Surrogate-model predictions for materials that may not exist:

[ML-r2SCAN+rVV10] Sn₃N₄ (space group P2₁/c), neutral Sn vacancy (V_Sn), Sn-rich limit: change of net moment = 0.0 μB
[ML-r2SCAN] V4Fe2N (space group Fd-3m), neutral V vacancy, V-rich: change of net moment = 1.5 μB
[ML-r2SCAN] HfMn₆Sn₆ (space group P6/mmm), neutral Sn vacancy (V_Sn), Sn-rich limit: change of net moment = 1.2 μB
[ML-r2SCAN] ZnMnTi₂O₆ (space group R3), neutral Ti vacancy (V_Ti), Ti-rich limit: change of net moment = 1.2 μB
[ML-r2SCAN] AgScO₂ (space group Pna2₁), neutral Sc vacancy (V_Sc), Sc-rich limit: change of net moment = 1.8 μB
[ML-r2SCAN] Hf₃Cu₆Si₄Pt₃ (space group Cmmm), neutral Si vacancy (V_Si), Si-rich limit: change of net moment = 0.0 μB
[ML-r2SCAN] FeSn3S4 (space group P-1), neutral Sn vacancy, Sn-rich: change of net moment = 0.0 μB
[ML-r2SCAN] YZr₃ (space group Pmmn), neutral Zr vacancy (V_Zr), Zr-rich limit: change of net moment = 0.0 μB
[ML-r2SCAN] Pd₂MnRu (space group Fm3̄m), neutral Pd vacancy (V_Pd), Pd-rich limit: change of net moment = 0.1 μB
[ML-r2SCAN] TaGa₃ (space group Pm3̄m), neutral Ga vacancy (V_Ga), Ga-rich limit: change of net moment = 0.0 μB
[ML-r2SCAN] LaGaO3 (space group Pnma), neutral Ga vacancy, Ga-rich: change of net moment = 1.0 μB
[ML-r2SCAN+rVV10] NbOCl₂ (space group C2), neutral Nb vacancy (V_Nb), Nb-rich limit: change of net moment = 1.1 μB
[ML-r2SCAN] Si₇Sn₂Ge₂O₂₂ (space group P2₁/m), neutral Si vacancy (V_Si), Si-rich limit: change of net moment = 0.0 μB
[ML-r2SCAN] TiS₂ (space group Pbca), neutral Ti vacancy (V_Ti), Ti-rich limit: change of net moment = 0.0 μB
[ML-r2SCAN] Ca₃PN (space group Cmcm), neutral Ca vacancy (V_Ca), Ca-rich limit: change of net moment = 0.0 μB
[ML-r2SCAN] WCo₉Al₂ (space group P4/mmm), neutral Al vacancy (V_Al), Al-rich limit: change of net moment = 2.1 μB
[ML-r2SCAN] Pa₃Zn₃N (space group Fd3̄m), neutral Pa vacancy (V_Pa), Pa-rich limit: change of net moment = 0.1 μB
[ML-r2SCAN] Mn₂₂CoC₆ (space group Fm3̄m), neutral Mn vacancy (V_Mn), Mn-rich limit: change of net moment = 3.3 μB
[ML-r2SCAN] S₃Ru (space group P6̄m2), neutral Ru vacancy (V_Ru), Ru-rich limit: change of net moment = 0.0 μB
[ML-r2SCAN] SrAgOF (space group P4/nmm), neutral Sr vacancy (V_Sr), Sr-rich limit: change of net moment = 0.7 μB
[ML-r2SCAN] Ni₅Zn₃ (space group Cmmm), neutral Ni vacancy (V_Ni), Ni-rich limit: change of net moment = -0.2 μB
[ML-r2SCAN] FeGe₂ (space group I4/mcm), neutral Ge vacancy (V_Ge), Ge-rich limit: change of net moment = 0.0 μB
[ML-r2SCAN] Mo₂Ir₃Pd₃ (space group P6̄m2), neutral Pd vacancy (V_Pd), Pd-rich limit: change of net moment = 0.0 μB
[ML-r2SCAN] NiSnTe₃ (space group P3), neutral Te vacancy (V_Te), Te-rich limit: change of net moment = 0.0 μB
[ML-r2SCAN] Fe3Pt8 (space group C2/m), neutral Fe vacancy, Fe-rich: change of net moment = -4.0 μB
[ML-r2SCAN] CuCa₂WO₆ (space group P2₁/c), neutral W vacancy (V_W), W-rich limit: change of net moment = 0.3 μB
[ML-r2SCAN] Sc₂RhAl₃ (space group P6₃/mmc), neutral Sc vacancy (V_Sc), Sc-rich limit: change of net moment = -0.7 μB
[ML-r2SCAN] Cu7AgP6O24 (space group P-1), neutral O vacancy, O-rich: change of net moment = 0.0 μB
[ML-r2SCAN] Ba₄CeRu₃O₁₂ (space group R3̄m), neutral Ba vacancy (V_Ba), Ba-rich limit: change of net moment = 0.9 μB
[ML-r2SCAN] CaCu₄O₂ (space group P4₂/mnm), neutral Ca vacancy (V_Ca), Ca-rich limit: change of net moment = 0.0 μB
[ML-r2SCAN] TiRhBi (space group F4̄3m), neutral Ti vacancy (V_Ti), Ti-rich limit: change of net moment = 0.4 μB
[ML-r2SCAN] Sr3B6O11F2 (space group P21), neutral B vacancy, B-rich: change of net moment = 1.0 μB